Rough figures, taken from calculations and perturbed at random

1. Hf0.5Zr0.5O2 in hafnia's polar orthorhombic form, with Hf and Zr in alternate (001) planes, nearest-neighbor pair of nitrogen substituting for oxygen and carbon in place of one oxygen atom: approximate HSE06 (remark: the host may rearrange around C_O(+4); a level of C_O–N_O may be missing) binding energy (positive if they attract) (C_O(+4) + N_O(-1) → C_O–N_O(+3)) 2.63 eV
2. alpha-Al2O3, complex of the H_i defect and Cl at a site normally held by O at nearest-neighbour separation: approximate HSE06 (remark: a lower state of Cl_O–H_i(+3) may be missing) ε(+3/+2) − E_V 0.48 eV
3. wurtzite GaN (P63mc), N atom at an interstitial site beside C at a Ga site: approximate HSE06 neutral complex dissociation energy 4.41 eV
4. bixbyite In2O3 (Ia-3), 1NN complex of H at an interstitial site with one N atom in place of a host O atom: approximate HSE06 (remark: N_O–H_i(+6) is lower with its parts further apart; N_O–H_i(+6) may not be converged; N_O–H_i(+4) may not be converged; the host may rearrange around N_O–H_i(+6)) ε(+6/+4) referenced to the valence band edge 0.53 eV
5. monoclinic HfO2 (P21/c), Nb_Hf-Zr_Hf complex: approximate HSE06 stabilization energy of the pair in Nb_Hf(+1) + Zr_Hf(0) → Nb_Hf–Zr_Hf(+1) -0.22 eV
6. 4H-SiC, O on C's site next to Sc on Si's site: approximate HSE06 pair binding energy at total charge 0 2.06 eV
7. beta-Ga2O3 (C2/m), F on O's site next to Ge on Ga's site: approximate HSE06 neutral complex dissociation energy 0.47 eV